Surrogate-model predictions

surrogate r²SCAN+rVV10 predicts that hexagonal YB2(10-11)/cubic LaZn(110) has a work of separation of 2.13 J/m².

surrogate r²SCAN+rVV10 predicts that hexagonal Hf5Ge3(10-10)/tetragonal Ga2AsP(112) [zincblende (110)] (remark: this method failed a lab check: work of separation) has a work of separation of 2.6 J/m².

surrogate r²SCAN+rVV10 predicts that tetragonal Cr5B3(112)/rhombohedral Sb2Te3(0001) (remark: this method failed a lab check: work of separation) has a work of separation of 2.75 J/m².

surrogate r²SCAN+rVV10 predicts that cubic ZnSe(110)/rhombohedral KTbS2(10-14) has a work of separation of 0.48 J/m².

surrogate r²SCAN+rVV10 gives tetragonal Hf5Te4(110)/hexagonal Be(0001) a work of separation of 1.23 J/m².

surrogate r²SCAN+rVV10 gives tetragonal WSi2(001)/cubic LaMg(100) a work of separation of 3.12 J/m².

surrogate r²SCAN+rVV10 predicts that rhombohedral Ti5Al2C3(0001)/tetragonal LaOF(101) (remark: this method failed a lab check: work of separation) has a work of separation of 1.58 J/m².

surrogate r²SCAN+rVV10 predicts that Pmmn RuB2(100) on Fm-3m Ir(111) has a work of separation of 4.67 J/m².